compound  symmetry  method  remark  current spin polarization [%]
Cu5Pd6Y  Immm  ML-r²SCAN  -  15
Sc4HfNi5  P4/mmm  ML-r²SCAN  -  12
Nd3DyAl21Ni6  Pm  ML-r²SCAN  4f moments left out  11
Fe2Ir3Pd  P4/mmm  ML-r²SCAN  -  9
Au3Mn4ThO12  Im-3  ML-r2SCAN+U  -  100
Co3ZrPd  Cmcm  ML-r²SCAN  -  47
Be2NiPtN  P4/mmm  ML-r²SCAN  -  0
MnO2Te6  C2/m  ML-r²SCAN  -  4